Machine-learning estimates, not calculations

At the surrogate HSE level, Mg on Ga's site next to interstitial Na in wurtzite GaN [P63mc] shows an E_bind (n-type limit, EF = Ec, positive if bound) of 0.61 eV.
At the ML-estimated HSE level, Mo_{Ga}-Ni_{i} in β-gallium sesquioxide [C2/m, no. 12] shows an E_bind (neutral pair from neutral constituents, positive if bound) of 0.36 eV.
According to ML-estimated HSE, Cr_{i}-F_{i} in elemental silicon-I has an E_bind (neutral pair from neutral constituents, positive if bound) of 1.73 eV.
According to estimated HSE, Ti_{Hf}-Zr_{Si} in zircon-type hafnium(IV) silicate has an E_bind ((Ti_{Hf}–Zr_{Si})^{+} from Ti_{Hf}^{0} + Zr_{Si}^{+}, positive if bound) of 0.45 eV.
At the ML-estimated HSE level, Al_{Hf}-Sr_{Hf} in monoclinic hafnium(IV) oxide [P2_1/c, no. 14] shows an E_bind ((Al_{Hf}–Sr_{Hf})^{3-} from Al_{Hf}^{-} + Sr_{Hf}^{2-}, positive if bound) of 0.22 eV.
According to surrogate HSE, S_{N}-Va_{Si} in disilicon dinitride oxide (Si2N2O) [Cmc2_1, no. 36] has an E_bind (EF = Ev + Eg/2, positive if bound) of 4.17 eV.
According to ML-HSE, As_{Hf}-Be_{Hf} in ordered Hf0.5Zr0.5O2 [Pc, no. 7] (ordered alloy phase) has an E_bind ((As_{Hf}–Be_{Hf})^{3-} from As_{Hf}^{-} + Be_{Hf}^{2-}, positive if bound) of 0.24 eV.
According to surrogate HSE, Cu_{Al}-La_{Al} in theta-aluminum(III) oxide has an E_bind ((Cu_{Al}–La_{Al})^{0} from Cu_{Al}^{0} + La_{Al}^{0}, positive if bound) of 0.55 eV.
At the surrogate HSE level, Li_{Si}-Zr_{Si} in alpha-quartz silicon(IV) oxide [P3_221, no. 154] shows an E_bind ((Li_{Si}–Zr_{Si})^{-} from Li_{Si}^{-} + Zr_{Si}^{0}, positive if bound) of 1.76 eV.
At the estimated HSE level, B_{C}-F_{C} in 4H-carborundum shows an E_bind (neutral pair from neutral constituents, positive if bound) of 3.26 eV.
At the surrogate HSE level, C_{P}-Si_{Ga} in zinc-blende gallium monophosphide [F-43m, no. 216] shows an E_bind (neutral pair from neutral constituents, positive if bound) of 2.85 eV.
According to ML-predicted HSE, La on Zr's site next to P on O's site in monoclinic ZrO2 [P21/c] has an E_bind (neutral pair from neutral constituents, positive if bound) of 2.66 eV.
At the ML-HSE level, Al on C's site next to Pd on C's site in C [Fd-3m] shows an E_bind ((Al_{C}–Pd_{C})^{2+} from Al_{C}^{+} + Pd_{C}^{+}, positive if bound) of 4.02 eV.
At the ML-predicted HSE level, P_{Al}-Zr_{Al} in w-aluminium nitride shows an E_bind ((P_{Al}–Zr_{Al})^{3-} from P_{Al}^{2-} + Zr_{Al}^{-}, positive if bound) of 1.51 eV.
At the ML-predicted HSE level, Cl on Ge's site next to interstitial H in diamond-cubic Ge [Fd-3m] shows an E_bind (EF = Ev + Eg/2, positive if bound) of 1.84 eV.
At the ML-HSE level, Y on Ga's site next to interstitial Be in zinc-blende GaAs [F-43m] shows an E_bind (n-type limit, EF = Ec, positive if bound) of 0.27 eV.
At the ML-predicted HSE level, Ge_{Ga}-P_{As} in CuAu-I ordered In0.5Ga0.5As [P-4m2, no. 115] (ordered alloy phase) shows an E_bind ((Ge_{Ga}–P_{As})^{+} from Ge_{Ga}^{+} + P_{As}^{0}, positive if bound) of 0 eV.
According to ML-predicted HSE, Sr on Y's site next to interstitial O in cubic Y2O3 [Ia-3] has an E_bind (EF = Ev + Eg/2, positive if bound) of -0.38 eV.
According to ML-estimated HSE, Ni_{i}-O_{i} in zinc-blende boron nitride has an E_bind (neutral pair from neutral constituents, positive if bound) of 1.58 eV.